Task: estimate the ML-r2SCAN with HSE06 band edges result for a substitutional Si impurity at the As site (Si_As) in monoclinic CoAs2 (remark: further charges may be stable).
Answer: (+1/0) defect level above the top of the valence band 0.09 eV